Estimated by a model fitted to DFT

At the ML-estimated HSE06 level, Ta at a Zn site paired with substitutional Y on the Zn sublattice in zinc-blende ZnSe shows a binding energy (positive if they attract) (Fermi level at the valence band's top) of -0.21 eV.